Surrogate-model predictions

* tetragonal NbPd3 (001)/tetragonal BaCu2O2 (001): surrogate r2SCAN+rVV10 (remark: this method failed a lab check: work of separation) work of separation 2.83 J/m²
* cubic Ir (111)/tetragonal BaMoO4 (101): surrogate r2SCAN+rVV10 (remark: this method failed a lab check: work of separation) work of separation 0.78 J/m²
* tetragonal Sn (110)/pyrite-type PdSb2 (111): surrogate r2SCAN+rVV10 work of separation 2.02 J/m²
* P4/nmm BiOCl(001) on P-3m1 La2O2S(01-11): surrogate r2SCAN+rVV10 work of separation 0.44 J/m²
* rhombohedral NdAlO3 (10-14)/columbite CaNb2O6 (010): surrogate r2SCAN+rVV10 work of separation 2.04 J/m²
* rhombohedral Ti2O3 (01-12)/hexagonal GaN (11-20): surrogate r2SCAN+rVV10 (remark: this method failed a lab check: work of separation) work of separation 2.63 J/m²
* cubic PtAl (100)/tetragonal CuInSe2 (110): surrogate r2SCAN+rVV10 (remark: this method failed a lab check: work of separation) work of separation 1.12 J/m²
* orthorhombic GeS (001)/triclinic HfZrO4 (001) [baddeleyite (001)]: surrogate r2SCAN+rVV10 work of separation 0.6 J/m²
* hexagonal NdGa2 (0001)/tetragonal CuBSe2 (110): surrogate r2SCAN+rVV10 (remark: this method failed a lab check: work of separation) work of separation 1.83 J/m²
* tetragonal Hf5Te4 (110)/cubic FeSi (110): surrogate r2SCAN+rVV10 (remark: this method failed a lab check: work of separation) work of separation 1.81 J/m²
* L12 NbIr3 (111)/tetragonal MoO2 (100): surrogate r2SCAN+rVV10 work of separation 2.44 J/m²
* P42/n Hf3Ge(100) on Pm-3n Nb3Te(110): surrogate r2SCAN+rVV10 work of separation 4.3 J/m²
* C15 NdMg2 (110)/cubic Rb2Te (110): surrogate r2SCAN+rVV10 (remark: this method failed a lab check: work of separation) work of separation 0.68 J/m²
* tetragonal ZnF2 (100)/chalcopyrite AgInTe2 (110): surrogate r2SCAN+rVV10 work of separation 0.48 J/m²
* rhombohedral ScCl3 (0001)/hexagonal MoTe2 (0001): surrogate r2SCAN+rVV10 work of separation 0.25 J/m²
* Hf (0001) coating on TiO2 (101) (rutile structure): surrogate r2SCAN+rVV10 (remark: this method failed a lab check: a work of adhesion's change between two substrates) work of separation 3.04 J/m²